Approximate values: calculated results with some random noise added.

Based on approximate r2SCAN meta-GGA, the E(2+/+) - E_VBM for C incorporated on the B sublattice adjacent to O incorporated on the N sublattice (CB–ON) in cubic BN is estimated at about 0.81 eV.
Applied to Hf on Al's site next to Mg on Al's site in α-Al2O3 (R-3c), approximate HSE06 hybrid DFT gives the binding energy for Hf(Al)× + Mg(Al)′ → (Hf(Al)–Mg(Al))′ (energy cost of separating the pair) as about 0.11 eV.
Question: For interstitial F at the Al₀.₂₅Ga₀.₇₅N/GaN(0001) interface (2D concentration of 2.85×10¹⁴ atoms per cm²), what is the E(solute at interface) − E(solute in bulk GaN) in approximate HSE06 hybrid DFT? Answer: about -0.13 eV.
Evaluating the binding energy for neutral defects (energy cost of separating the pair) for Cd incorporated on the In sublattice adjacent to O incorporated on the P sublattice (CdIn–OP) in zincblende InP with approximate HSE06 hybrid DFT gives about 2.14 eV.
As for the interface of InGaSb (25% In) with In₀.₁₈₇₅Ga₀.₈₁₂₅As₀.₄₃₇₅Sb₀.₅₆₂₅ (substrate: InAs(001)), the conduction band offset Ec(In₀.₁₈₇₅Ga₀.₈₁₂₅As₀.₄₃₇₅Sb₀.₅₆₂₅) − Ec(In₀.₂₅Ga₀.₇₅Sb) with approximate HSE06+SOC comes out at about -0.25 eV.
This section concerns migration of the P interstitial in wurtzite ZnO (P6₃mc, net charge +5) (remark: r2SCAN's barrier changed by +0.45 eV from the smaller supercell to the larger, so it may not be converged in the cell's size; In r2SCAN another form that isn't compact lies up to 0.2 eV below the one that the barrier counts from), whose migration barrier in all three dimensions in approximate HSE06 hybrid DFT is 3.00 eV.
For a system consisting of In substituting for Ge or Si at the Ge/Si(001) heterointerface (2D concentration of 1.69×10¹⁴ atoms per cm²), the approximate HSE06 hybrid DFT energy of segregation from the germanium interior to the interface is 0.08 eV.
